| crystal | space group | system | functional | remark | result |
|---|---|---|---|---|---|
| orthorhombic Hf6B4Ge | Cmcm, no. 63 | Ge and Hf on each other's sites, charge: 0 | ML-r2SCAN | - | antisite pair formation energy (nearby sites) 4.86 eV |
| CuRhS4 | P21/c | neutral S vacancy, S-rich | ML-r2SCAN | - | formation energy 1.10 eV |
| cubic Ta4CN3 | Pm-3m, no. 221 | (1 1 1)-oriented surface | ML-RPBE | - | E_ad of H using RPBE -0.50 eV |
| Ga4Sn4Se5 | Amm2 | Se on Sn's site, in the growth that favours it most | ML-r²SCAN with HSE06 band edges | further charges may be stable | formation energy with the Fermi level at midgap 1.25 eV |